orthorhombic Gd2NiCu (Amm2); ML-DFT (r2SCAN); bulk modulus 70 GPa